According to ML-HSE06, maricite-type MgAgVO₄ has an electronic permittivity of 4.0.